# ML estimates for possibly hypothetical materials (not first-principles results)

Crystal & Space group & System & Method & Work function φ [eV] \\
\hline
RuBi2 & C2/m & (20-1) surface & ML-r2SCAN+rVV10 & 4.09 \\
(101̄) monoclinic CaSc₂Si₂Sn₇Ru₃ surface & Pm, no. 6 & - & ML-DFT (r2SCAN) & 4.00 \\